To the reader: each result here is what a machine-learned model estimates the named functional would give, not a calculation or measurement. Some random noise has been added.

The predicted binding energy (positive if they attract) (between neutral defects) for a nearest-neighbor Co_Si–Vac_Si pair in zincblende SiGe (ordered mixed crystal), using estimated HSE06, is 0.48 eV.
Q: What is the estimated HSE06 binding energy (positive = bound) for neutral defects for the complex formed by a Ta-for-Si substitution and the Al interstitial (Ta_Si–Alᵢ) in zincblende SiGe (compositionally ordered alloy)? A: 1.8 eV.
In the estimated HSE06 description of substitutional Ba neighboring substitutional Sb (Ba(Si)–Sb(Si)) in diamond cubic Si (#227), the pairing energy (isolated defects minus complex) for neutral defects is 1.6 eV.
For the Al_i defect held at a dopant-vacancy complex of composition Bi2V in diamond-cubic Ge (Fd-3m), the estimated HSE06 neutral-interstitial binding energy is about 3.4 eV.
The Eb (> 0 is attractive) for neutral defects obtained with estimated HSE06 for the Pd interstitial next to Hf at a substitutional site in diamond-cubic Ge (Fd-3m) is 1.24 eV.
Within the estimated HSE06 approximation, the total binding energy for the NSnV complex in silicon (remark: all defects neutral) takes the value 3.7 eV.
With estimated HSE06, the binding energy (positive if they attract) (between neutral defects) for Fe on Ge's site next to Ga on Ge's site in diamond-cubic Ge (Fd-3m) is 0.3 eV.
With exchange and correlation described by estimated HSE06, the attachment energy (one extra neutral interstitial joining a neutral cluster, positive if bound) for an extra Au atom between lattice sites attached to a dopant-vacancy complex of composition BiV in diamond cubic Si (Fd-3m, #227) is 4.4 eV.
With exchange and correlation described by estimated HSE06, the binding energy (positive if they attract) (between neutral defects) for Ru on Ge's site next to Sn on Ge's site in diamond-cubic Ge (Fd-3m) is about 0.16 eV.
The stepwise interstitial binding energy that estimated HSE06 assigns to germanium (Ge) containing interstitial Ru attached to the Mg2V complex (remark: all defects neutral) is about 1.8 eV.
